Machine-learning estimates, not calculations

{"compound": "film of NiMnSb(100) [F-43m] on BaSe(100) [Fm-3m]", "method": "ML-r2SCAN+rVV10", "remark": "this method failed a lab check: work of separation", "ideal work of separation (W_sep) [J m⁻²]": 1.04}
{"compound": "film of Be(0001) [P6_3/mmc] on SnO2(100) [P4_2/mnm]", "method": "ML-r2SCAN+rVV10", "remark": "this method failed a lab check: work of separation", "ideal work of separation (W_sep) [J m⁻²]": 2.83}
{"compound": "film of Cu6Sn5(110) [C2/c] on TaNi3(001) [Pmmn]", "method": "ML-r2SCAN+rVV10", "ideal work of separation (W_sep) [J m⁻²]": 3.22}
{"compound": "film of RuB2(001) [Pmmn] on ScSe(100) [Fm-3m]", "method": "ML-r2SCAN+rVV10", "ideal work of separation (W_sep) [J m⁻²]": 2.64}
{"compound": "Ca(001) on C(111) (diamond structure)", "method": "ML-r2SCAN+rVV10", "remark": "this method failed its lab check", "separation work [J m⁻²]": 1.53}
{"compound": "Fm-3m LaP(100) on Pm-3m BaZrO3(110)", "method": "ML-r2SCAN+rVV10", "ideal work of separation (W_sep) [J m⁻²]": 1.25}
{"compound": "film of NaF(100) [Fm-3m] on PrScO3(100) [Pnma]", "method": "ML-r2SCAN+rVV10", "ideal work of separation (W_sep) [J m⁻²]": 0.75}
{"compound": "Fm-3m Co2FeGa(100) on Fdd2 Sr3P4(100)", "method": "ML-r2SCAN+rVV10", "remark": "this method failed a lab check: work of separation", "ideal work of separation (W_sep) [J m⁻²]": 2.95}